Estimated by a model fitted to DFT

## rutile GeO2 (P42/mnm), Hf on Ge's site next to Mg on Ge's site
surrogate DFT-HSE06 results
E_bind (positive means attraction) for Hf_Ge (q = 0) + Mg_Ge (q = -1) ⇌ (Hf_Ge–Mg_Ge) (q = -1): 0.27 eV

## AlN (aluminum nitride), P–H complex (P_Al–Hᵢ)
ML-predicted DFT-HSE06 results
E_bind (positive means attraction) for neutral defects: 2.83 eV

## Si, Bi–Cl complex (Bi_Si–Clᵢ)
ML-predicted DFT-HSE06 results
E_bind (positive means attraction) for neutral defects: 0.58 eV

## CuAu-type In₀.₅Ga₀.₅As, F–Li complex (Fᵢ–Liᵢ), an ordered alloy
surrogate DFT-HSE06 results
E_bind (positive means attraction) for Fᵢ (q = -1) + Liᵢ (q = +1) ⇌ (Fᵢ–Liᵢ) (q = 0): 0.54 eV